A machine-learned model estimated all of the following values to approximate the stated functional; they are not calculations or measurements. Some random noise has been added.

System: an extra C atom between lattice sites next to the Y vacancy in Y2O3 (remark: all defects neutral); functional: estimated HSE06; binding energy: 6.9 eV.
For a system consisting of the first-neighbour pair formed by Br at a site normally held by O and interstitial Sc in hexagonal La2O3, the estimated HSE06 defect-pair binding energy (all species neutral, positive for attraction) is -0.03 eV.
The estimated HSE06 binding energy (energy released when two neutral defects form a neutral pair) for the B_Zr substitutional defect and interstitial vanadium in adjacent positions in the ZrSiO4 (I41/amd) lattice is 7.8 eV.
For a system consisting of a single S atom replacing N directly beside one S atom in place of a host N atom in β-Si3N4 (remark: all defects neutral), the estimated HSE06 defect-defect binding energy is 0.8 eV.
We report the estimated HSE06 binding energy (cost of moving the two defects far apart, all species neutral) for an interstitial Nb atom next to Te on the N sublattice in wurtzite AlN as 0.47 eV.
